Surrogate-model predictions

4H-SiC (P63mc), Au on C's site next to interstitial Cu by estimated HSE06 (remark: shallow levels aren't counted) -> (2-/-) CTL above the VBM 2.59 eV